# Output of a DFT surrogate for real and hypothetical materials (not calculations)

When Cu and Sb on each other's sites in RbCuSb (P63/mmc) (charge: 0) is calculated with ML-r²SCAN+rVV10, the energy to exchange two nearby atoms is 1.51 eV.